Surrogate-model predictions

ML-r2SCAN+rVV10 run on Pnma IrSi(101) on an I-42d CuInS2(101) substrate (remark: this method failed a lab check: work of separation) finished: interfacial work of separation = 1.12 J/m²
ML-r2SCAN+rVV10 run on I4/mmm SrGa4(112) on a F-43m InAs(100) substrate (remark: this method failed a lab check: work of separation) finished: interfacial work of separation = 1.58 J/m²
ML-r2SCAN+rVV10 run on Pm-3m NiAl(110) on P-421m BaSe3(100) (remark: this method failed a lab check: work of separation) finished: interfacial work of separation = 1.7 J/m²
ML-r2SCAN+rVV10 run on I4/mcm Ta2Si(211) on a P63mc BeO(11-20) substrate (remark: this method failed a lab check: work of separation) finished: interfacial work of separation = 0.82 J/m²